## Sr$_2$BiV$_3$O$_{11}$ (P$\bar{1}$), Pb on the Bi site
ML-DD-RSH-CAM results
remark: further charges may be stable
(+/0) charge transition level above the VBM: 1.6 eV

## Cd$_2$TeSe (I$\bar{4}$2d), H on the Se site
ML-HSE results
remark: further charges may be stable
(+/0) charge transition level above the VBM: 1.4 eV

## Ag$_2$CdGeSe$_4$ (I$\bar{4}$2m), Er on the Cd site
ML-r2SCAN+rVV10 with HSE06 band edges results
remark: further charges may be stable; 4f levels left out
(+/0) charge transition level above the VBM: 0.8 eV

## ZnTe (P6$_3$mc), interstitial Te
ML-DD-RSH-CAM results
remark: further charges may be stable
(+/0) charge transition level above the VBM: 0.5 eV

## MgCd$_2$TeO$_6$ (P2$_1$/c), H in an interstitial position
ML-DD-RSH-CAM results
remark: further charges may be stable
(+/0) charge transition level above the VBM: 4.6 eV

## GaAl7N8 (Cm), interstitial Al
ML-HSE results
remark: further charges may be stable
(+/0) charge transition level above the VBM: 4.5 eV

## Mg$_2$Cd$_2$TeSe$_3$ (C2), Ni on the Mg site
ML-HSE results
remark: further charges may be stable
(+/0) charge transition level above the VBM: 0.1 eV

## FeSbS (Pbca), F on the S site
ML-r2SCAN+rVV10 with HSE06 band edges results
remark: further charges may be stable
(+/0) charge transition level above the VBM: 0.5 eV

## LuVO$_4$ (I4$_1$/a), H in an interstitial position
ML-DD-RSH-CAM results
remark: further charges may be stable
(+/0) charge transition level above the VBM: 2.5 eV

## CoC$_4$H$_2$O$_4$·3H$_2$O (Cc), Tb on the C site
ML-r2SCAN with HSE06 band edges results
remark: further charges may be stable; 4f levels left out
(+/0) charge transition level above the VBM: 1.6 eV

## CH$_{10}$AlFN$_2$O$_6$P$_2$ (Cmcm), O vacancy
ML-DD-RSH-CAM results
remark: further charges may be stable
(+/0) charge transition level above the VBM: 4.8 eV

## KNdS2 (R-3m), As on S's site
ML-HSE results
remark: further charges may be stable; 4f levels left out
(+/0) charge transition level above the VBM: 0.9 eV

## Nb2Pd3Se8 (Pbam), Au on Pd's site
ML-HSE results
remark: further charges may be stable
(+/0) charge transition level above the VBM: 0.5 eV

## GaP (P6$_3$mc), Sn on the Ga site
ML-DD-RSH-CAM results
remark: further charges may be stable
(+/0) charge transition level above the VBM: 2.2 eV

## CsScMgTe$_3$ (Cmcm), Cs-on-Mg antisite
ML-r2SCAN+rVV10 with HSE06 band edges results
remark: further charges may be stable
(+/0) charge transition level above the VBM: 0.3 eV

## MgSeO$_4$ (Cmcm), H in an interstitial position
ML-r2SCAN with HSE06 band edges results
remark: further charges may be stable
(+/0) charge transition level above the VBM: 3.6 eV

## MgTiO$_3$ (R3c), Nb on the Ti site
ML-HSE results
remark: further charges may be stable
(+/0) charge transition level above the VBM: 4.4 eV

## RbTb$_2$AsTe$_2$ (P$\bar{3}$m1), Te-on-Rb antisite
ML-HSE results
remark: further charges may be stable; 4f levels left out
(+/0) charge transition level above the VBM: 0.5 eV

## Hg$_3$ZnS$_4$ (P$\bar{4}$3m), F on the S site
ML-r2SCAN+rVV10 with HSE06 band edges results
remark: further charges may be stable
(+/0) charge transition level above the VBM: 1.0 eV

## Sc$_2$TeSe$_2$ (Immm), Cl on the Te site
ML-DD-RSH-CAM results
remark: further charges may be stable
(+/0) charge transition level above the VBM: 1.5 eV

## BaTiN2 (P21/c, no. 14), H_i
ML-PBE0 results
remark: further charges may be stable
(+/0) charge transition level above the VBM: 2.2 eV

## Sn$_7$GeO$_{16}$ (Immm), S on the O site
ML-r2SCAN with HSE06 band edges results
remark: further charges may be stable
(+/0) charge transition level above the VBM: 1.1 eV

## Ca3AlN3 (P21/c), C on N's site
ML-HSE results
remark: further charges may be stable
(+/0) charge transition level above the VBM: 0.8 eV

## BaTe (Fm$\bar{3}$m), I on the Te site
ML-HSE results
remark: further charges may be stable
(+/0) charge transition level above the VBM: 2.3 eV